Neural-network predictions:

When cobalt at the titanium position in Al$_{2}$TiO$_{5}$ [Cmcm] (at the allowed chemical potentials that minimize its formation energy) is calculated with ML-r²SCAN with HSE06 band edges (remark: further charges may be stable), the formation energy with Fermi level in mid gap is 1.21 eV.
When CsBa4Na3Ga4H24 [P-1] is calculated with ML-r2SCAN, the shear modulus is 11.5 GPa.